Values estimated by a neural network.

formula  symmetry  case  functional  result
Cr11N11HF  Pmn21  -  ML-HSE06+D3  predicted energy gap 0.2 eV
K6Ba6Sb3As2N  P21/c  -  ML-r2SCAN+rVV10  hole effective mass 1.8 mₑ
Li4ZnSb2  R3m  -  ML-r2SCAN+rVV10, quasi-harmonic to first order  direction-averaged linear expansion coefficient αL(300 K) computed with the r2SCAN functional 26 ppm/K
CdSe  F-43m  Se_i diffusion, path: the easiest  ML-r2SCAN+rVV10 on a learned potential's paths  migration energy ΔEm 0.2 eV